Approximate values from a learned model:

Hf$_{4}$AuAl$_{3}$ in Pmm2, No. 25; ML-r2SCAN; cell volume per atom 19.1 Å3/atom
Sc$_{2}$Cr$_{5}$Ga$_{4}$ in Pbam, No. 55; ML-r2SCAN; cell volume per atom 16.0 Å3/atom